## La2Y2TaC5 (space group P4mm)
ML-DFT-r2SCAN results
bulk modulus: 118 GPa